Calculated results with some random noise added

Q: What does approximate r2SCAN give for mobile interstitial Al carrying total charge +3 in ZrSiO4 (space group I41/amd) (zircon-type)?
A: The migration enthalpy (along [0 0 1]) is 0.75 eV.